Surrogate-model predictions

Crystal  Space group  Case  Functional  Result
wurtzite GaN  P63mc  Re_Ga-Li_i complex  surrogate HSE06  fixed-charge binding energy for Re_Ga(0) + Li_i(+1) → Re_Ga–Li_i(+1) 0.24 eV
zinc-blende GaP  -  Sc occupying one Ga site next to substitutional Te on the P site  estimated HSE06  reaction energy gain for Sc_Ga(0) + Te_P(+1) → Sc_Ga–Te_P(+1) 0.07 eV
4H-SiC  -  phosphorus replacing a carbon atom beside barium in place of one carbon atom  ML-HSE06  stabilization energy of the pair in Ba_C(-2) + P_C(+1) → Ba_C–P_C(-1) 0.64 eV
diamond-cubic Ge  -  complex of Co on the Ge site and interstitial Cr  ML-predicted HSE06  Fermi-level-dependent binding energy at the valence band's top 0.84 eV
monoclinic HfO2  P21/c  interstitial chromium beside the hafnium vacancy  ML-predicted HSE06  pair binding energy at total charge +3 3.09 eV
monoclinic ZrO2  -  complex of a Ba_Zr substitution and a hafnium atom occupying a zirconium site  ML-predicted HSE06  binding energy (positive if they attract) (Ba_Zr(-2) + Hf_Zr(0) → Ba_Zr–Hf_Zr(-2)) 0.03 eV
α-Al2O3  -  single B atom replacing Al adjacent to F occupying one O site  ML-predicted HSE06  E_B (neutral) 1.93 eV
c-Si  -  extra, interstitial Cr atom paired with an extra, interstitial Li atom  ML-predicted HSE06  binding energy with pair and constituents neutral 0.34 eV